Zr₅NiSn₃ (P6₃/mcm) | ML-r2SCAN | lowest plasmon: 16 eV
Mg6CuZn2 (P21/c) | ML-r2SCAN | density: 3.2 g/cm³